Estimated by a model fitted to DFT

According to ML-estimated r2SCAN+rVV10, a MnPt(101)/HgIn(01-12) junction has a work of separation of 2.06 J/m².
At the ML-estimated r2SCAN+rVV10 level, a Co2MnGa(100)/Au(100) junction shows a work of separation of 3.8 J/m².
According to ML-estimated r2SCAN+rVV10, a PdCu3(110)/VP(10-10) junction has a work of separation of 2.67 J/m².
According to ML-estimated r2SCAN+rVV10, the Hf(0001)–MoC(10−10) (tungsten carbide structure) interface (remark: this method has passed no lab check, and failed one on pairs that react) has a work of separation of 5.82 J/m².
According to ML-estimated r2SCAN+rVV10, a tetragonal MoO2(101)/PtSi(100) junction has a work of separation of 2.04 J/m².
According to ML-estimated r2SCAN+rVV10, a V3S(110)/WSi2(001) junction has a work of separation of 3.68 J/m².
According to ML-estimated r2SCAN+rVV10, a Pa(110)/Os(10-11) junction has a work of separation of 5.84 J/m².
According to ML-estimated r2SCAN+rVV10, the Pd(111)–In2O3(0001) (corundum structure) interface (remark: this method failed a lab check: a work of adhesion's change between two substrates) has a work of separation of 1.44 J/m².
At the ML-estimated r2SCAN+rVV10 level, a TaGe2(10-10)/Pd2B(110) junction shows a work of separation of 3.02 J/m².
According to ML-estimated r2SCAN+rVV10, an Ir3Ge7(110)/LuNiSb(110) junction (remark: this method failed a lab check: work of separation) has a work of separation of 2.47 J/m².
According to ML-estimated r2SCAN+rVV10, a Co2MnSi(111)/FeSe2(010) junction (remark: this method failed a lab check: work of separation) has a work of separation of 2.41 J/m².
According to ML-estimated r2SCAN+rVV10, a NbRh3(110)/FePd(101) junction has a work of separation of 4.04 J/m².
According to ML-estimated r2SCAN+rVV10, an In(001)/PdS(001) junction (remark: this method failed a lab check: work of separation) has a work of separation of 1.74 J/m².
According to ML-estimated r2SCAN+rVV10, P4/mmm TiAl(001) on Fd-3m NdPt2(100) has a work of separation of 4.38 J/m².
At the ML-estimated r2SCAN+rVV10 level, P63/mmc Co(10-11) on Cmmm Nb5B6(010) shows a work of separation of 4.59 J/m².
At the ML-estimated r2SCAN+rVV10 level, Im-3m Ta(111) on Fm-3m CsF(100) (remark: this method failed a lab check: work of separation) shows a work of separation of 1.03 J/m².
At the ML-estimated r2SCAN+rVV10 level, an Ir(111)/Ag2GeO3(001) junction (remark: this method failed a lab check: work of separation) shows a work of separation of 2.34 J/m².
According to ML-estimated r2SCAN+rVV10, a Po(100)/Y6WO12(10-11) junction (remark: this method failed a lab check: work of separation) has a work of separation of 0.72 J/m².
According to ML-estimated r2SCAN+rVV10, a CrO2(100)/MoP(10-10) junction has a work of separation of 1.96 J/m².
According to ML-estimated r2SCAN+rVV10, a FePt(100)/AgGaTe2(110) junction (remark: this method failed a lab check: work of separation) has a work of separation of 1.95 J/m².
According to ML-estimated r2SCAN+rVV10, a Ba2Nb5O9(001)/MoSi2(101) junction has a work of separation of 1.61 J/m².
At the ML-estimated r2SCAN+rVV10 level, an Ag(111)/ScNiBi(110) junction (remark: this method failed a lab check: work of separation) shows a work of separation of 1.72 J/m².
At the ML-estimated r2SCAN+rVV10 level, P4/mmm MnPt(110) on I4/mcm W5Si3(100) shows a work of separation of 3.02 J/m².
At the ML-estimated r2SCAN+rVV10 level, Fe(110) on SiO2(111) (α-cristobalite structure) (remark: this method failed a lab check: a work of adhesion's change between two substrates) shows a work of separation of 1.21 J/m².
At the ML-estimated r2SCAN+rVV10 level, a BaMoO3(100)/InSe(0001) (P63/mmc) junction (remark: this method failed a lab check: work of separation) shows a work of separation of 0.76 J/m².
At the ML-estimated r2SCAN+rVV10 level, Fm-3m CdF2(111) on P63/mmc BaNiO3(10-10) shows a work of separation of 0.56 J/m².
According to ML-estimated r2SCAN+rVV10, a Ni3S2(21-31)/MgPd(110) junction has a work of separation of 1.64 J/m².
According to ML-estimated r2SCAN+rVV10, a ScAs(100)/AgAuF4(100) junction (remark: this method failed a lab check: work of separation) has a work of separation of 2.41 J/m².
At the ML-estimated r2SCAN+rVV10 level, Pm-3m HfRu(100) on Pmn21 Cu2MgSiSe4(010) (remark: this method failed a lab check: work of separation) shows a work of separation of 2.27 J/m².
At the ML-estimated r2SCAN+rVV10 level, an YIr2(111)/InBr(010) junction (remark: this method failed a lab check: work of separation) shows a work of separation of 2.14 J/m².
According to ML-estimated r2SCAN+rVV10, a CrB4(001)/DyH2(111) junction has a work of separation of 2.72 J/m².
At the ML-estimated r2SCAN+rVV10 level, Pm-3m TmMg(100) on I41/amd TaBO4(110) (remark: this method failed a lab check: work of separation) shows a work of separation of 2.37 J/m².